According to ML-r²SCAN+U+rVV10, Zn2Si2O8(OH)2·H2O (P-1, No. 2) has a bulk modulus K of 42 GPa.

According to ML-r2SCAN, Zn4Sr2Ba (Immm, No. 71) has a bulk modulus K of 27 GPa.

At the ML-r2SCAN level, IrNi3Sc2Ge4 (P2/m, No. 10) shows a bulk modulus K of 149 GPa.

According to ML-r2SCAN, Ga2Co2Rh2YGe2 (P4mm, No. 99) has a bulk modulus K of 145 GPa.